Estimates only: a machine-learned model predicted what each named method would give, and no value below is a calculation or measurement. Some random noise has been added.

As for Rh(001)/B-ended aluminium diboride-type NbB2(0001) with 11.2 atoms of H per square nanometre between film and substrate (remark: not checked against measurements), the relaxed work of separation (cost per unit area of detaching the film, with the impurity on the more favourable face) with ML-estimated r2SCAN comes out at 2.9 J/m2.
If you need the interfacial work of separation for Na(110) on N-ended TaN(0001) (tungsten carbide structure) with 1.0e15 F atoms per square centimetre where the two meet (remark: not checked against measurements), ML-estimated r2SCAN gives 2.3 J/m2.
Note on Zn occupying one Si site at the boundary between Si(001) and a film of amorphous Si0.7Ge0.3O2 (remark: an idealized interface; a learned potential made the glass): segregation energy per dopant atom with ML-estimated r2SCAN is 0.1 eV.
Next is Ga substituting for Si at the CuZn/Si(111) interface (remark: an idealized interface), where ML-estimated r2SCAN puts the interface segregation energy at -1.03 eV.
Question: For Si-ended 312 MAX-type Ti3SiC2(0001) coated with W(110), with N at a coverage of 0.17 ML at the boundary (remark: this method has passed no lab check, and failed one on pairs that react), what is the work of separation (relaxed, with the impurity staying on whichever surface gives the lower energy) in ML-estimated r2SCAN+rVV10? Answer: 4.2 J/m².
Modelling an extra Zr atom between lattice sites at the interface that Si(111) forms with AgZn (relaxed from COD 9008800) (remark: an idealized interface) with ML-estimated r2SCAN, one finds that the interface segregation energy (referenced to the dopant inside the semiconductor, negative if the best interface site attracts it) is about -2.64 eV.
Within ML-estimated r2SCAN, the interface segregation energy for a substitutional N atom in the interfacial region of TaSn2 (relaxed from COD 1527604)/SiGe(001) (remark: an idealized interface) comes to about -2.0 eV.
Note on a substitutional H atom and interstitial Ta side by side in Ge (Fd-3m): binding energy (energy released when two neutral defects form a neutral pair) with ML-estimated HSE06 is 2.27 eV.
The relaxed work of separation (cost per unit area of detaching the film, with the impurity on the more favourable face) that ML-estimated r2SCAN+rVV10 assigns to Bi(0001) in contact with Al-ended V2AlC(0001) (211 MAX structure) across an interface containing 13.9 F atoms per square nanometre (remark: this method has passed no lab check, and failed one on pairs that react) is about 0.60 J/m².
Using ML-estimated r2SCAN, we find that the best-site segregation energy (interface minus semiconductor interior) for an extra Zr atom between lattice sites at the boundary between SiGe(001) and a film of Er (remark: an idealized interface) is -2.1 eV.
The interface segregation energy (referenced to the dopant inside the semiconductor, negative if the best interface site attracts it) that ML-estimated r2SCAN assigns to an extra Nb atom between lattice sites at the buried interface of Ni3Ge-covered SiGe(001) (remark: an idealized interface) is about -2.61 eV.
